Approximate values from a learned model for known or invented materials:

NaUI₄Cl₂ in C2, No. 5
functional: ML-r2SCAN+U
estimated E_gap with SO coupling: 0.90 eV